Values estimated by a neural network for real and hypothetical materials:

CdO₄Rh₂ (I4₁/amd), T/K = 300 / ML-r2SCAN+U / phonon thermal conductivity (κ_ph): 19.2 W/mK
Pt₄S₆SeSr₃ (Cmmm), T/K = 300 / ML-r2SCAN+rVV10 / phonon thermal conductivity (κ_ph): 2.58 W/mK
Mg3Al2Se6 (R3), at 300 K / ML-r2SCAN+rVV10 / phonon thermal conductivity (κ_ph): 4.6 W/mK
BeCO₃ (R3̄c), T/K = 300 / ML-r2SCAN+U / phonon thermal conductivity (κ_ph): 25.5 W/mK